A fitted model's guesses for possibly hypothetical materials:

According to ML-r2SCAN, Ga in the Pt matrix (T = 650 K) has a grain boundary segregation free energy of -0.10 eV. At the ML-r²SCAN+rVV10 level, amorphous Hf48Al35Y17 oxynitride with 17% N (remark: a learned potential made the glass) shows a ρ of 7.00 g/cc. According to ML-r2SCAN, Ti56Si15La29 amorphous alloy (remark: a learned potential made the glass) has an energy of formation of -0.07 eV/atom. At the ML-r2SCAN level, Ba3Nb3SnBiO12 (P-1) shows a bulk modulus B of 115 GPa. At the ML-r2SCAN level, Ba2RhCl7 (P21/c) (at 300 K) shows an isotopically pure lattice thermal conductivity of 0.60 W/mK. At the ML-r²SCAN+rVV10 level, Cs3Y2NpS6 (No. 12) shows a modulus of rigidity of 27.4 GPa. At the ML-r²SCAN+rVV10 with HSE06 band edges level, the tetragonal Si3Ge(210) [diamond structure (310)]/cation-ordered rock-salt Li3NbO4(110) interface shows a VBO (Si3Ge relative to Li3NbO4) of 4.17 eV. At the ML-r²SCAN+rVV10 level, Ba4BiNTe (No. 107) (T = 300 K) shows an isotopically pure lattice thermal conductivity of 1.04 W/mK. According to ML-evGW0, Si2Sn4Hg3S3O6 (No. 7) has an estimated bandgap energy of 2.07 eV. At the ML-r2SCAN level, the Pr3Sc6Nb4Si12Mo6 (001) surface (No. 47) shows a work function φ of 2.84 eV. At the ML-r2SCAN level, La4Mg3Zr2TeO16 (No. 2) shows a modulus of rigidity of 74 GPa. According to ML-r2SCAN, CoNi12Ag4Ge5Au18 (No. 164) has a formation enthalpy of -0.02 eV/atom. According to ML-r²SCAN+rVV10, amorphous 69.3HfO2–30.7B2O3 (mol%) (remark: a learned potential made the glass) has a ρ of 6.48 g/cc. According to ML-HSE06 + spin-orbit coupling, Ge0.3125Si0.6875/Ge0.1875Si0.8125 on a (001) Si0.5Ge0.5 substrate (remark: this method failed a lab check) has a CBO (Si0.8125Ge0.1875 relative to Si0.6875Ge0.3125) of -0.12 eV. According to ML-r²SCAN+rVV10, a-Ge15As13S72 (remark: a learned potential made the glass) has an energy of formation of -0.13 eV/atom. According to ML-r2SCAN, Nb2Ni5 (Ibam) has a formation enthalpy of -0.21 eV/atom.